Surrogate-model predictions

Ni3B(010)/B6O(10-11) interface by ML-predicted r2SCAN+rVV10 (remark: this method failed a lab check: work of separation) => work of separation 4.1 J/m²